These calculated values have been blurred a little, so none is exact

Calculations on Zn migration by the interstitial mechanism in Si2N2O (Cmc21) (orthorhombic, charge 0) with approximate r2SCAN yield a migration energy along [0 0 1] of 0.08 eV.

Calculations on vacancy-mediated Si diffusion on the Ge sublattice in diamond-cubic germanium (-2 charge state, unpaired electrons: 2) with approximate HSE06 (remark: The lowest form has the vacancy as far from the guest as the definition allows, so they may repel, and be kept together only by the definition; At the lowest form or the saddle a carrier is only weakly bound, and spreads over much of the supercell; If the spin changes on the way, to 0 unpaired electrons, the barrier in r2SCAN could be as low as 0.39 eV; If the spin changes on the way, to 0 unpaired electrons, the barrier in HSE06 could be as low as 0.41 eV) yield a three-dimensional migration energy of 0.93 eV.

Calculations on Br interstitial migration in rhombohedral lanthanum aluminate (+1 charge state) with approximate r2SCAN yield a three-dimensional migration energy of 1.72 eV.

Calculations on vanadium interstitial migration in α-quartz germanium dioxide (+2 charge state, unpaired electrons: 3) with approximate r2SCAN yield a migration energy along [0 0 1] of 0.3 eV.

With approximate r2SCAN, we obtain for Zr interstitial migration in 3C-silicon carbide (+4 charge state) (remark: In r2SCAN a form with the displaced host atom further from the guest, or the host further rearranged, lies up to 0.5 eV below the lowest compact form) a three-dimensional migration energy of 2.8 eV.

Calculations on C interstitial migration in wurtzite beryllium oxide (-2 charge state) with approximate r2SCAN yield a three-dimensional migration energy of 1.17 eV.

With approximate HSE06, we obtain for Au interstitial migration in zincblende zinc sulfide (+1 charge state) a three-dimensional migration energy of 0.7 eV.

With approximate HSE06, we obtain for Zn interstitial migration in zincblende gallium arsenide (+2 charge state) a three-dimensional migration energy of 0.35 eV.

Calculations on vacancy-mediated Al diffusion on the Au sublattice in fcc gold with approximate r2SCAN yield a three-dimensional migration energy of 0.4 eV.

Calculations on vacancy-mediated O diffusion on the N sublattice in wurtzite aluminum nitride (+2 charge state) with approximate r2SCAN (remark: The guest and the vacancy have formal charges of one sign, so they may repel, and be kept together only by the definition) yield a migration energy in the (0 0 1) plane of 4.39 eV.

Calculations on vacancy-mediated Ta diffusion on the Ru sublattice in hcp ruthenium with approximate r2SCAN yield a three-dimensional migration energy of 2.53 eV.

Calculations on vacancy-mediated Al diffusion on the Zn sublattice in zincblende zinc selenide (-1 charge state) with approximate HSE06 yield a three-dimensional migration energy of 1.85 eV.

With approximate r2SCAN, we obtain for Sb interstitial migration in rutile tin dioxide (+3 charge state) a migration energy along [1 -1 0] of 1.43 eV.

With approximate r2SCAN, we obtain for N interstitial migration in rocksalt tantalum carbide a three-dimensional migration energy of 0.87 eV.

Calculations on Sn interstitial migration in rocksalt magnesium oxide (+2 charge state) with approximate HSE06 yield a three-dimensional migration energy of 2.1 eV.

With approximate r2SCAN, we obtain for P migration by the interstitial mechanism in TiO2 (P42/mnm) (rutile, charge +5) (remark: In r2SCAN a form with the displaced host atom further from the guest, or the host further rearranged, lies up to 0.5 eV below the lowest compact form) a migration energy along [0 0 1] of 0.96 eV.

With approximate r2SCAN, we obtain for vacancy-mediated Be diffusion on the La sublattice in hexagonal lanthanum oxide (-4 charge state) (remark: The guest and the vacancy have formal charges of one sign, so they may repel, and be kept together only by the definition) a migration energy in the (0 0 1) plane of 0.95 eV.

Calculations on Mg migration by the vacancy mechanism in GaSb (F-43m) (zinc-blende, on Ga's site, paired with a vacancy of Ga, charge -4) with approximate r2SCAN (remark: The guest and the vacancy have formal charges of one sign, so they may repel, and be kept together only by the definition; In r2SCAN a form with the empty site further from the guest, or the host further rearranged, lies up to 0.1 eV below the lowest compact form; The r2SCAN search in 128 sites also met a path whose top is at only about 1.6 eV) yield a three-dimensional migration energy of 2.14 eV.

With approximate HSE06, we obtain for Ni migration by the interstitial mechanism in Cu2O (Pn-3m) (cuprite, charge 0) (remark: At the highest saddle the closed shell isn't the lowest electronic state) a three-dimensional migration energy of 0.91 eV.

Calculations on Sn interstitial migration in fluorite-type calcium fluoride (neutral) with approximate r2SCAN (remark: r2SCAN's barrier changed by -0.34 eV from the smaller supercell to the larger, so it may not be converged in the cell's size) yield a three-dimensional migration energy of 0.78 eV.